Within ML-r2SCAN+rVV10, TaH4B(CO3)(OH)2 in Pnma (remark: without LO-TO splitting) is found to have a top zone-centre optical mode of 3612 cm⁻¹. A vacancy on the O sublattice in CaZr4P6O24 in R-3 was studied in ML-DD-RSH-CAM (remark: further charges may be stable), where its ε(0/-1) − E_v equals 7.6 eV. HfCsF5 in Cmce was studied in ML-r2SCAN, where its electronic contribution to the dielectric constant from r2SCAN equals 2.3. Within ML-r2SCAN, Y8InAl2 in Immm is found to have a ΔH_f of -0.3 eV atom⁻¹. Within ML-HSE06, Ga5Bi3S12 in P-1 (remark: without LO-TO splitting) is found to have a top zone-centre optical mode of 403 cm⁻¹. Within ML-HSE06 + spin-orbit coupling, the junction between SiGe (12.5% Ge) and Si0.8125Ge0.15625Sn0.03125, coherently strained to (001)-oriented Si (remark: this method failed a lab check) is found to have a ΔE_v (Si0.875Ge0.125 relative to Si0.8125Ge0.15625Sn0.03125) of -0.2 eV. Within ML-HSE06, ZnZrO3 in C2/m is found to have a predicted E_gap of 5.0 eV. 63.9SiO2·21.8Sc2O3·14.3Al2O3 glass was studied in an ML model of a learned potential, where its dens. equals 2.8 g/cm3. Within ML-r2SCAN, NiZr2O4 in Cm is found to have a hole effective mass of 2.0 m_0. Within ML-HSE06 + spin-orbit coupling, the junction between InSb and SiGe (87.5% Ge), coherently strained to (110)-oriented AlAs0.5P0.5 (remark: this method failed a lab check) is found to have a ΔE_c (Si0.125Ge0.875 relative to InSb) of 0.6 eV. Ga2TiMg in P4/mmm was studied in ML-r2SCAN, where its bulk elastic modulus equals 90 GPa. Td-WTe2/ML BiOI was studied in ML-r2SCAN+rVV10 with HSE06 band edges (remark: this method failed a lab check), where its electron injection barrier equals -0.1 eV. Within ML-r2SCAN, MgCa4 in I4/mmm is found to have a ΔH_f of 0.0 eV atom⁻¹. the junction between InGaAs (31.25% In) and Al0.6875Ga0.3125As0.5625P0.4375, coherently strained to (001)-oriented GaAs was studied in ML-HSE06 + spin-orbit coupling (remark: this method failed a lab check), where its ΔE_v (In0.3125Ga0.6875As relative to Al0.6875Ga0.3125As0.5625P0.4375) equals 0.7 eV. GeO1.286N0.476 glass was studied in ML-r2SCAN (remark: a learned potential made the glass), where its formation energy per atom (ΔE_f) equals -1.6 eV atom⁻¹. A Fe atom occupying a Zn lattice site in ZnCd2Se3 in Imm2 (growth conditions most conducive to defect formation) was studied in ML-r2SCAN+rVV10 with HSE06 band edges (remark: further charges may be stable), where its defect formation energy E^f for a mid-gap Fermi level equals 0.2 eV.